Surrogate-model predictions

crystal	theory	remark	ideal work of separation [J/m^2]
film of PtTe(0001) [R-3m] on SrGa2Te4(010) [Cccm]	ML-estimated r2SCAN+rVV10	this method failed a lab check: work of separation	0.4
film of tungsten(100) [Pm-3n] on MgAu(110) [Pm-3m]	ML-estimated r2SCAN+rVV10	-	3.1